Estimated by a model fitted to DFT

crystal, functional, remark, result
Fm-3m K2Pt(111) on an I-42d CuGaSe2(101) substrate, ML-r2SCAN+rVV10, -, ideal work of separation (W_sep) 0.5 J/m^2
P6/mmm MgB2(10-11) on a P4mm PbTiO3(210) substrate, ML-r2SCAN+rVV10, this method failed a lab check: work of separation, ideal work of separation (W_sep) 1.9 J/m^2
P4_2/nmc HfO2(100) on a Cmcm CaPtO3(010) substrate, ML-r2SCAN+rVV10, -, ideal work of separation (W_sep) 1.2 J/m^2
P-42_1m BaS3(001) on a Fm-3m CaO(100) substrate, ML-r2SCAN+rVV10, -, ideal work of separation (W_sep) 0.3 J/m^2
P63/m Nb3Se4(11-20) on Pm-3n Mo3Si(111), ML-r2SCAN+rVV10, -, ideal work of separation (W_sep) 2.2 J/m^2
Sn(100)/LaB6(111) (calcium hexaboride type) interface, ML-r2SCAN+rVV10, "this method has passed no lab check, and failed one on pairs that react", separation work 0.9 J/m^2
I-4 Zr3Te(110) on Cmcm Sr2Ta2O7(010), ML-r2SCAN+rVV10, this method failed a lab check: work of separation, ideal work of separation (W_sep) 1.6 J/m^2
Pm-3m NdCd(110) on I4/mmm WSi2(110), ML-r2SCAN+rVV10, -, ideal work of separation (W_sep) 2.8 J/m^2